# Neural-network predictions for known or invented materials

Formula & Functional & Work of adhesion W_adh for rigid separation [J/m²] \\
\hline
monolayer WS2 on Ag(100) & ML-r2SCAN+rVV10 & 0.68 \\
1L-Bi2Te3/PtTe & ML-r2SCAN+rVV10 & 0.31 \\
1L-MoSSe (S side down)/IrO2(110) & ML-r2SCAN+rVV10 & 0.52 \\
1L-WS2/MoSi2(110) & ML-r2SCAN+rVV10 & 0.65 \\
monolayer MoSe2 on Nb2CS2 & ML-r2SCAN+rVV10 & 0.37 \\
1L-h-BN/TaS2 & ML-r2SCAN+rVV10 & 0.28 \\
1L-MoS2/graphite & ML-r2SCAN+rVV10 & 0.34 \\
1L-GaTe/TiN(100) & ML-r2SCAN+rVV10 & 0.53 \\
1L-PtSe2/Tl(0001) & ML-r2SCAN+rVV10 & 0.59 \\
1L-arsenene/Mo(111) & ML-r2SCAN+rVV10 & 4.41 \\
monolayer Sb2Te3 on ZrN(100) & ML-r2SCAN+rVV10 & 1.27 \\
1L-arsenene/NbC(100) & ML-r2SCAN+rVV10 & 0.82 \\
1L-PbI2/W(100) & ML-r2SCAN+rVV10 & 2.56 \\
monolayer WSe2 on Ag(111) & ML-r2SCAN+rVV10 & 0.64 \\
1L-BiOCl/Pt(111) & ML-r2SCAN+rVV10 & 0.46 \\
1L-ZrSe2/Cu(110) & ML-r2SCAN+rVV10 & 1.13 \\
monolayer HfS2 on Mo(110) & ML-r2SCAN+rVV10 & 2.07 \\
1L-Sb2Te3/Ag(111) & ML-r2SCAN+rVV10 & 0.83 \\
1L-arsenene/Pt(100) & ML-r2SCAN+rVV10 & 2.29 \\
monolayer ZrS3 on ZrC(100) & ML-r2SCAN+rVV10 & 0.58 \\
monolayer BiOBr on Cu(110) & ML-r2SCAN+rVV10 & 0.55 \\
1L-Sb2Te3/Ti2CCl2 & ML-r2SCAN+rVV10 & 0.22 \\
monolayer SnS2 on In(101) & ML-r2SCAN+rVV10 & 0.61 \\
1L-PtTe2/PdBi2 & ML-r2SCAN+rVV10 & 0.46 \\
monolayer MoSSe (S side down) on As(0001) & ML-r2SCAN+rVV10 & 0.28 \\
1L-Bi2Te3/VSe2 & ML-r2SCAN+rVV10 & 0.27 \\
monolayer GeSe on Os(0001) & ML-r2SCAN+rVV10 & 2.48 \\
1L-BiOBr/NiSi2(110) & ML-r2SCAN+rVV10 & 0.29 \\
1L-ZrNCl/graphite & ML-r2SCAN+rVV10 & 0.29 \\
1L-PtTe2/ZrTe2 & ML-r2SCAN+rVV10 & 0.26 \\
1L-phosphorene/CuZn(110) & ML-r2SCAN+rVV10 & 1.00 \\
1L-SnSe2/Au(110) & ML-r2SCAN+rVV10 & 0.99 \\